Learned estimates of DFT results for known or invented materials (not first-principles results):

ML-r²SCAN+rVV10 gives monoclinic CuPtS<sub>4</sub> (space group C2/c, #15) a bulk modulus of 33.9 GPa. ML-r2SCAN predicts that rhombohedral O<sub>7</sub>W<sub>2</sub>Y<sub>2</sub> (space group R3m, #160) has a bulk modulus of 192 GPa. ML-r2SCAN gives rhombohedral Ba<sub>3</sub>La<sub>3</sub>MnPdRh (space group R-3m, #166) a bulk modulus of 19.7 GPa. ML-r²SCAN+rVV10 predicts that triclinic Al<sub>2</sub>I<sub>12</sub>Na<sub>2</sub>Si (space group P-1, #2) has a bulk modulus of 9.1 GPa. ML-r²SCAN+rVV10 gives triclinic HgI<sub>6</sub>In<sub>2</sub>Na<sub>2</sub> (space group P-1, #2) a bulk modulus of 11.7 GPa. ML-r2SCAN gives ScNbZrRu (space group P4mm) a bulk modulus of 126 GPa. ML-r²SCAN+rVV10 predicts that orthorhombic Cd<sub>2</sub>Cl<sub>2</sub>Pb<sub>2</sub>Pr<sub>4</sub>Te<sub>5</sub> (space group Fdd2, #43) has a bulk modulus of 46.1 GPa. ML-r2SCAN gives monoclinic InPt<sub>2</sub>SbSr (space group P2<sub>1</sub>/m, #11) a bulk modulus of 94 GPa. ML-r2SCAN gives orthorhombic In<sub>6</sub>MgSc<sub>5</sub> (space group Immm, #71) a bulk modulus of 69 GPa. ML-r2SCAN gives monoclinic Co<sub>2</sub>Cu<sub>5</sub> (space group P2, #3) a bulk modulus of 173 GPa. ML-r2SCAN predicts that orthorhombic Bi<sub>2</sub>CaSe<sub>4</sub> (space group Imma, #74) has a bulk modulus of 42.6 GPa. ML-r²SCAN+rVV10 gives triclinic ordered P<sub>2</sub>Te<sub>1.5</sub>Se<sub>1.5</sub> (space group P1, #1) a bulk modulus of 19.9 GPa.